Estimates, from a fitted model

For each compound: ML-estimated lattice parameter a [Å]; ML-estimated Young's modulus [gigapascals]; ML-estimated shear modulus [GPa]; ML-estimated heat conductivity [W/mK]
P6₃/m Al₁₀O₃ | 5.445 130 50.0 27
F-43m CeCuHg2 | 6.97 56 20.2 14
P6̄2m Gd₆Bi₂In | 8.73 71 28.2 2.3
P6₃/m La₃TaCl₃O₆ | 8.53 120 48.6 1.7
P6₃/mcm Li₂Ni₁.₇₉Fe₀.₂₁TeO₆ | 5.391 160 64 3.7
I4/mmm La₄LiZnO₈ | 5.336 150 58 1.7
P4₂/mnm Lu(Ir₂Si)₂ | 7.54 260 100 11
Pm3̄m B₃BiSn | 4.268 130 50.1 18
P-3m1 Be0.01Cd0.99I2 | 4.276 23 9.0 0.80
P4/mbm TmS₂C₂ | 7.30 61 24.1 4.0
Fd-3m KSn2 | 7.45 29 11.3 2.1
I4/mmm V₃Ag₂ | 2.974 140 50 24
P3̄m1 Ba₅Nb₂Sb₂S₀.₁₅O₁₄.₈₅ | 6.42 160 62 1.5
P6₃/mcm Y₃TiBi₅ | 9.18 76 28.8 10
F4̄3m Hg₀.₈₃Zn₀.₁₇Te | 6.34 40 15.4 1.0
F4̄3m TaCoGe | 5.627 270 107 12